Values estimated by a neural network (not simulated directly):

We ran ML-DFT (r2SCAN) on Tl2TeS4 (space group Pmma) and found that its cohesive energy is 2.8 eV atom⁻¹. When Hf3TiZnAsN5 (space group P2_1) is calculated with ML-DFT (r2SCAN), the cohesive energy is 6.3 eV atom⁻¹. When cesium monoantimonide (CsSb) (space group P2_1/c) is calculated with ML-r2SCAN+rVV10, the cohesive energy is 2.4 eV atom⁻¹. When Cu3C (space group Pnma) is calculated with ML-DFT (r2SCAN), the cohesive energy is 4.6 eV atom⁻¹.